Estimated by a model fitted to DFT

We ran surrogate r²SCAN on Fe migration by the interstitial mechanism in MgO (space group Fm-3m) (rock-salt, charge +3) and found that its migration barrier is 0.99 eV.
We ran ML-estimated HSE06 on Co migration by the interstitial mechanism in GeO2 (space group P42/mnm) (rutile, charge 0) and found that its migration barrier is 0.22 eV.
When ruthenium interstitial migration in HfO$_2$ (space group P2$_1$/c) (monoclinic, 3+ charge state) is calculated with estimated r²SCAN, the migration barrier is 3.42 eV.
When vanadium interstitial migration in SiC (space group F$\bar{4}$3m) (3C, neutral charge state) is calculated with ML-r²SCAN, the migration barrier is 2.58 eV.
We ran surrogate HSE06 on V$_{C}$-mediated Bi$_{C}$ diffusion in C (space group Fd$\bar{3}$m) (diamond-cubic, 1+ charge state) and found that its migration barrier is 11.59 eV.
When bismuth interstitial migration in HfZrO$_4$ (space group Pc) (ordered ferroelectric, 1+ charge state) is calculated with ML-HSE06, the migration barrier is 1.28 eV.
We ran ML-predicted r²SCAN on V$_{Si}$-mediated Mg$_{Si}$ diffusion in Si (space group Fd$\bar{3}$m) (diamond-cubic, neutral charge state) and found that its migration barrier is 1.88 eV.
We ran ML-estimated r²SCAN on argon interstitial migration in ZrO$_2$ (space group P4$_2$/nmc) (tetragonal, neutral charge state) and found that its migration barrier is 1.38 eV.
When V$_{N}$-mediated As$_{N}$ diffusion in ZrN (space group Fm$\bar{3}$m) (rock-salt) is calculated with surrogate r²SCAN, the migration barrier is 4.44 eV.
When antimony interstitial migration in CaF$_2$ (space group Fm$\bar{3}$m) (fluorite-type, 1- charge state) is calculated with estimated r²SCAN, the migration barrier is 0.79 eV.
We ran ML-estimated HSE06 on titanium interstitial migration in Si$_2$N$_2$O (space group Cmc2$_1$) (orthorhombic, 4+ charge state) and found that its migration barrier is 1.17 eV.
When iron interstitial migration in Ge (space group Fd$\bar{3}$m) (diamond-cubic, 2+ charge state) is calculated with ML-HSE06, the migration barrier is 0.52 eV.
We ran ML-estimated r²SCAN on V$_{Pt}$-mediated As$_{Pt}$ diffusion in Pt (space group Fm$\bar{3}$m) (fcc) and found that its migration barrier is 0.78 eV.
We ran surrogate r²SCAN on Nb migration by the interstitial mechanism in InP (space group F-43m) (zinc-blende, charge +2) and found that its migration barrier is 1.53 eV.
We ran surrogate r²SCAN on yttrium interstitial migration in TiO$_2$ (space group P4$_2$/mnm) (rutile, 3+ charge state) and found that its migration barrier is 1.45 eV.